These calculated values have been blurred a little, so none is exact

Formula, Symmetry, System, Functional, Remark, Result
diamond, -, S occupying one C site next to Ge on the C sublattice, approximate HSE06, -, transition level above valence band (+2/+1) 2.43 eV
4H-SiC, -, nearest-neighbor pair of Ga at a Si site and Be on the Si site, approximate HSE06, -, transition level above valence band (0/-1) 0.56 eV
rhombohedral LaAlO3, R-3c, nearest-neighbour pair of a single O vacancy and one H atom in an interstitial position, approximate HSE06, the atom fills the vacancy, thermodynamic charge transition level (+3/+1) from the valence band 1.58 eV
HfZrO4, Pc, "complex of substitutional La on the Zr sublattice and Y in place of one Hf atom, an ordered alloy", approximate HSE06, -, 0/-2 charge-state transition energy above the VBM 1.47 eV